Estimated by a model fitted to DFT

According to ML-HSE06, the nearest-neighbour configuration of B on the C sublattice and the Cr interstitial in 4H-SiC has a binding energy associated with B_C(0) + Cr_i(+2) → B_C–Cr_i(+2) of 1.62 eV.
According to ML-HSE06, a nearest-neighbor pair of a Si_Al substitution and a Fe_Al substitution in w-AlN has a binding energy of the +1 complex of 0.04 eV.